Learned estimates of DFT results for real and hypothetical materials (not calculations).

[ML-r²SCAN] ScSi in Cmcm: direction-averaged coefficient of linear thermal expansion (CLTE) at 300 K = 9.4 ppm/°C